compound & symmetry & case & method & γ_surf [J m-2] \\
\hline
CdAlAsSe & Pmn21 & (101) surface & ML-DFT (r2SCAN) & 0.55 \\